La5Zn2 (C2/c, no. 15) was studied in ML-r2SCAN meta-GGA, where its net magnetization equals 0.008 μB per atom.
NiNbF6 (Fm-3m) was studied in ML-r²SCAN+U, where its FM stabilisation energy against the most favourable competing order equals -3 meV per magnetic atom.
Within ML-r²SCAN+rVV10, Ta2PdS6 (C2/m) is found to have an ε2 at 1 eV excluding the intraband (Drude) term of 4.77.
UB2Y (Pmma) was studied in ML-r2SCAN meta-GGA, where its ε2 at 2 eV excluding the intraband (Drude) term equals 18.3.